Estimated by a model fitted to DFT

With surrogate HSE06, we obtain for the Re_Hf-Sr_Hf complex in ferroelectric orthorhombic HfO2 an energy gain upon Re_Hf(-3) + Sr_Hf(-2) → Re_Hf–Sr_Hf(-5) of -0.62 eV.